Approximate values: calculated results with some random noise added.

Our approximate r2SCAN estimate of the (0 0 1) in-plane migration barrier for diffusion of interstitial Fe in bulk 2H-WS2 (No. 194, q = +1, unpaired electrons: 3) is 0.54 eV.
For reference, the approximate r2SCAN migration barrier in all three dimensions for V_Ru-mediated Ta_Ru diffusion in hcp Ru (No. 194) is 2.5 eV.
Property: migration barrier in all three dimensions; system: diffusion of interstitial Pt in rock-salt MgO (No. 225, q = +2); approximate HSE06 value: 1.15 eV.
The predicted ΔE_m ([0 0 1] direction) for diffusion of interstitial Ar in rutile GeO2 (No. 136, q = 0), using approximate HSE06, is 0.1 eV.
This section concerns diffusion of interstitial K in θ-Al2O3 (No. 12, q = +1), whose ΔE_m ([0 1 0] direction) in approximate HSE06 is about 0.93 eV.
With the approximate HSE06 functional, the migration barrier in all three dimensions for diffusion of interstitial Al in zinc-blende GaP (No. 216, q = +1) works out to about 1.3 eV.
Here the migration barrier in all three dimensions for Ga migration by the vacancy mechanism in CaF2 (Fm-3m, fluorite-type, on Ca's site, paired with a vacancy of Ca, charge -1) is given by approximate HSE06 as about 1.99 eV.
Going by approximate HSE06, the migration barrier in all three dimensions for diffusion of interstitial In in zinc-blende GaSb (No. 216, q = +1) should be about 1.79 eV.
The table lists the approximate HSE06 (0 0 1) in-plane migration barrier for Ru migration by the interstitial mechanism in La2O3 (P-3m1, hexagonal, charge +1, unpaired electrons: 1) as 1.9 eV.
Estimated ΔE_m ([0 1 0] direction) for Ti migration by the interstitial mechanism in InGaZnO4 (P2/m, ordered crystalline, charge +4) (remark: In r2SCAN a form with the displaced host atom further from the guest, or the host further rearranged, lies up to 0.9 eV below the lowest compact form) (approximate r2SCAN): about 1.8 eV.
For the ΔE_m ([0 1 0] direction) for diffusion of interstitial Si in orthorhombic YF3 (No. 62, q = +4) (remark: 1 of the search's elastic bands or relaxations gave no result, which could hide a lower path), the approximate HSE06 value is about 2.07 eV.
For the ΔE_m ([1 0 0] direction) for diffusion of interstitial Fe in ordered ferroelectric HfZrO4 (No. 7, q = 0, unpaired electrons: 2), the approximate r2SCAN value is about 1.55 eV.
The migration barrier in all three dimensions that approximate r2SCAN assigns to V_Ga-mediated In_Ga diffusion in zinc-blende GaSb (No. 216, q = -3) is about 1.9 eV.
The approximate r2SCAN prediction for the migration barrier in all three dimensions of diffusion of interstitial W in zinc-blende ZnS (No. 216, q = 0) (remark: The program warned of excitonic_instability at the lowest form or on the highest hop, so an electronic state may not be the lowest; At the highest saddle the closed shell isn't the lowest electronic state; If the spin changes on the way, to 4 unpaired electrons, the barrier in r2SCAN could be as low as 0.61 eV; If the spin changes on the way, to 4 unpaired electrons, the barrier in HSE06 could be as low as 0.64 eV; If the spin changes on the way, to 2 unpaired electrons, the barrier in r2SCAN in the smaller cell could be as low as 0.98 eV) is about 0.97 eV.
Turning to diffusion of interstitial Al in rutile GeO2 (No. 136, q = +3), the approximate HSE06 ΔE_m ([0 0 1] direction) amounts to 0.14 eV.
The migration barrier in all three dimensions for He migration by the interstitial mechanism in TiSi2 (Fddd, C54), according to approximate r2SCAN, is about 0.52 eV.
For the (0 0 1) in-plane migration barrier for diffusion of interstitial B in wurtzite AlN (No. 186, q = +3), the approximate r2SCAN value is about 1.02 eV.
Result for diffusion of interstitial Ta in zinc-blende BAs (No. 216, q = +1), approximate HSE06 level, migration barrier in all three dimensions: 3.0 eV.
